Machine-learning estimates, not calculations

formula & method & remark & result \\
\hline
Sb(0001)/Sn(101) & ML-predicted r2SCAN+rVV10 & - & ideal work of separation (W$_{sep}$) 0.6 J m-2 \\
interface between Mo(110) and RuB$_2$(110) & ML-predicted r2SCAN+rVV10 & this method has passed no lab check, and failed one on pairs that react & separation work 5 J m-2 \\
P4/mmm Sr2Nb5O9(001) on Fm-3m CaS(100) & ML-predicted r2SCAN+rVV10 & this method failed a lab check: work of separation & ideal work of separation (W$_{sep}$) 1.6 J m-2 \\
P-6m2 WN(0001) on Cmcm NiB(111) & ML-predicted r2SCAN+rVV10 & - & ideal work of separation (W$_{sep}$) 5.6 J m-2 \\
Ti$_3$Al(0001)/PtSe$_2$(0001) & ML-predicted r2SCAN+rVV10 & - & ideal work of separation (W$_{sep}$) 2 J m-2 \\
P63/mmc Mg(10-10) on P63/m Nb3S4(10-10) & ML-predicted r2SCAN+rVV10 & - & ideal work of separation (W$_{sep}$) 1.3 J m-2 \\
Zr$_5$Al$_3$C(10$\bar{1}$1)/RbTbSe$_2$(10$\bar{1}$4) & ML-predicted r2SCAN+rVV10 & this method failed a lab check: work of separation & ideal work of separation (W$_{sep}$) 1.3 J m-2 \\
Zr$_2$InN(0001)/AgGaTe$_2$(103) & ML-predicted r2SCAN+rVV10 & this method failed a lab check: work of separation & ideal work of separation (W$_{sep}$) 2.5 J m-2 \\
NbAs$_2$(001)/TmMg(110) & ML-predicted r2SCAN+rVV10 & - & ideal work of separation (W$_{sep}$) 3.6 J m-2 \\
Pt$_3$Si(10$\bar{1}$)/YMg(100) & ML-predicted r2SCAN+rVV10 & - & ideal work of separation (W$_{sep}$) 4.3 J m-2 \\
Cmc21 WP2(021) on P41212 TeO2(100) & ML-predicted r2SCAN+rVV10 & this method failed a lab check: work of separation & ideal work of separation (W$_{sep}$) 0.9 J m-2 \\
TaN(11$\bar{2}$0) [P$\bar{6}$2m]/ZrSi(001) & ML-predicted r2SCAN+rVV10 & - & ideal work of separation (W$_{sep}$) 2.7 J m-2 \\
Cr$_3$C$_2$(101)/CuAlSe$_2$(101) & ML-predicted r2SCAN+rVV10 & this method failed a lab check: work of separation & ideal work of separation (W$_{sep}$) 1.9 J m-2 \\
W$_2$C(010)/ScBO$_3$(10$\bar{1}$1) & ML-predicted r2SCAN+rVV10 & this method failed a lab check: work of separation & ideal work of separation (W$_{sep}$) 1.7 J m-2 \\
Pd(111)/InGaO$_3$(0001) & ML-predicted r2SCAN+rVV10 & this method failed a lab check: work of separation & ideal work of separation (W$_{sep}$) 1.2 J m-2 \\
YAg(110)/LuRh$_2$(111) & ML-predicted r2SCAN+rVV10 & - & ideal work of separation (W$_{sep}$) 3.6 J m-2 \\
Fm-3m Rh(110) on P-6m2 ZrTe(11-20) & ML-predicted r2SCAN+rVV10 & - & ideal work of separation (W$_{sep}$) 3.5 J m-2 \\
I4/m Ti5Se4(100) on Fd-3m ZnAl2S4(110) & ML-predicted r2SCAN+rVV10 & this method failed a lab check: work of separation & ideal work of separation (W$_{sep}$) 0.6 J m-2 \\
Lu(10$\bar{1}$1)/LiPd(10$\bar{1}$1) & ML-predicted r2SCAN+rVV10 & - & ideal work of separation (W$_{sep}$) 2.7 J m-2 \\
Ir(001) on ReB2(11−20) (rhenium diboride structure) & ML-predicted r2SCAN+rVV10 & this method has passed no lab check, and failed one on pairs that react & separation work 5.8 J m-2 \\
Ta$_5$Ge$_3$(110)/HgIn(01$\bar{1}$2) & ML-predicted r2SCAN+rVV10 & - & ideal work of separation (W$_{sep}$) 2.3 J m-2 \\
LaRh(010)/SrMg$_2$N$_2$(10$\bar{1}$1) & ML-predicted r2SCAN+rVV10 & this method failed a lab check: work of separation & ideal work of separation (W$_{sep}$) 0.8 J m-2 \\
R-3c Ti2O3(0001) on P63/mmc Ti3AlC2(0001) & ML-predicted r2SCAN+rVV10 & - & ideal work of separation (W$_{sep}$) 3.3 J m-2 \\
LaZn$_5$(10$\bar{1}$0)/SiO$_2$(100) [P4$_1$2$_1$2] & ML-predicted r2SCAN+rVV10 & this method failed a lab check: work of separation & ideal work of separation (W$_{sep}$) 2.9 J m-2 \\
HoTl(110)/Pd$_4$Se(100) & ML-predicted r2SCAN+rVV10 & - & ideal work of separation (W$_{sep}$) 3.6 J m-2 \\
LaZn$_5$(10$\bar{1}$0)/TaB$_2$(0001) & ML-predicted r2SCAN+rVV10 & - & ideal work of separation (W$_{sep}$) 3.6 J m-2 \\
YbPd(110)/P$_2$O$_5$(100) & ML-predicted r2SCAN+rVV10 & this method failed a lab check: work of separation & ideal work of separation (W$_{sep}$) 1 J m-2 \\
Mg(10$\bar{1}$1)/Co$_2$Al$_9$(011) & ML-predicted r2SCAN+rVV10 & - & ideal work of separation (W$_{sep}$) 1.9 J m-2 \\
PdGa(111)/ThO$_2$(111) & ML-predicted r2SCAN+rVV10 & this method failed a lab check: work of separation & ideal work of separation (W$_{sep}$) 1.1 J m-2 \\
Pnma Ca3SiO(100) on Fm-3m K2PdCl6(110) & ML-predicted r2SCAN+rVV10 & - & ideal work of separation (W$_{sep}$) 2.1 J m-2 \\
Pd$_2$Ge(11$\bar{2}$1)/Cr$_3$Si(110) & ML-predicted r2SCAN+rVV10 & - & ideal work of separation (W$_{sep}$) 4 J m-2 \\
Ni$_3$Se$_2$(10$\bar{1}$1)/NbAu$_2$(11$\bar{2}$0) & ML-predicted r2SCAN+rVV10 & - & ideal work of separation (W$_{sep}$) 2.1 J m-2 \\